- LiBiSe2 (P41212): ML-r²SCAN+rVV10 (remark: without LO-TO splitting) highest optical phonon frequency at Γ 254 cm-1
- AlGaP (Al content 81.25%)/InAlP (In content 25%) heterojunction, pseudomorphic on InP(001): ML-HSE06+SOC (remark: this method failed a lab check) conduction band offset ΔE$_{c}$ (positive if lower in Al$_{0.8125}$Ga$_{0.1875}$P) 0.15 eV